These calculated values have been blurred a little, so none is exact

At the approximate HSE06 level, a Si_Hf substitution in HfO2 (Pca21) shows a transition level below conduction band (-1/-2) of 0.37 eV.